Estimated by a model fitted to DFT

film of FeSi(110) on SiC(100) (F4̄3m) by ML-predicted r²SCAN+rVV10 => work of separation 4.82 J/m²
Fd-3m LaRu2(100) on Pnnm CrB4(101) by ML-predicted r²SCAN+rVV10 => work of separation 3.76 J/m²